Sc$_{2}$Sb/zinc oxide (0001) was studied in ML-r2SCAN with HSE06 band edges (remark: this method failed a lab check), where its φ$_{Bn}$ equals -0.45 eV.